- KBaAgSiS4 (#82): ML-r²SCAN E_coh per atom 4.12 eV per atom
- Y5MnPt2 (Pbam): ML-r²SCAN E_coh per atom 5.09 eV per atom
- Y3InFe (#12): ML-r²SCAN E_coh per atom 4.09 eV per atom
- Y2Hf5Te5S10 (#12): ML-r²SCAN E_coh per atom 5.31 eV per atom
- AlLi2Bi3 (#159): ML-r²SCAN E_coh per atom 2.42 eV per atom
- Hf2SnSe5 (#14): ML-r2SCAN+rVV10 E_coh per atom 5.09 eV per atom
- CsTlMo2O8 (#164): ML-r²SCAN E_coh per atom 4.98 eV per atom
- KMg8 (#139): ML-r²SCAN E_coh per atom 1.67 eV per atom
- Pt2Be (#164): ML-r2SCAN+rVV10 E_coh per atom 5.84 eV per atom
- Sr6Y2InGa2 (#156): ML-r²SCAN E_coh per atom 2.75 eV per atom
- ZnAl2GeSe6 (#43): ML-r2SCAN+rVV10 E_coh per atom 3.66 eV per atom
- Mn3Pd2In3 (#189): ML-r²SCAN E_coh per atom 3.43 eV per atom
- Ca3Fe2Co4Se6 (#221): ML-r2SCAN+rVV10 E_coh per atom 4.30 eV per atom
- MnGa2F6 (#62): ML-r²SCAN E_coh per atom 4.17 eV per atom
- Rh12GaGe3 (#123): ML-r²SCAN E_coh per atom 5.28 eV per atom
- Li12Al3Si4 (#220): ML-r²SCAN E_coh per atom 2.79 eV per atom
- ZrTcN2 (#123): ML-r²SCAN E_coh per atom 6.36 eV per atom
- Ti6Ge3Rh2 (#6): ML-r²SCAN E_coh per atom 5.33 eV per atom
- Na2CuAlP2 (#72): ML-r2SCAN+rVV10 E_coh per atom 3.45 eV per atom
- Mg4TiTa3N8 (#166): ML-r²SCAN E_coh per atom 5.95 eV per atom
- In2TeSe4 (#2): ML-r2SCAN+rVV10 E_coh per atom 3.11 eV per atom
- Ba2SrAg3Sn4 (#115): ML-r²SCAN E_coh per atom 3.21 eV per atom
- RuN2O2F4 (#12): ML-r²SCAN E_coh per atom 3.82 eV per atom
- Zr2HfCu6 (#8): ML-r²SCAN E_coh per atom 4.71 eV per atom
- C10H14NO5Pd (P21): ML-r2SCAN+rVV10 E_coh per atom 4.67 eV per atom
- ThCu2As2O4Se2 (#12): ML-r²SCAN E_coh per atom 4.80 eV per atom
- Ba2Rh4Zn3Al (#115): ML-r²SCAN E_coh per atom 3.86 eV per atom
- Ni2ZnSb3 (#160): ML-r²SCAN E_coh per atom 3.23 eV per atom
- Hf5TiN6 (C2/m): ML-r²SCAN E_coh per atom 7.36 eV per atom
- La4FSe3 (#65): ML-r²SCAN E_coh per atom 5.41 eV per atom
- Sr2Sc3Al10Ni5Ir10Os10 (#2): ML-r²SCAN E_coh per atom 6.21 eV per atom
- FeRu2Ga2 (#70): ML-r²SCAN E_coh per atom 4.78 eV per atom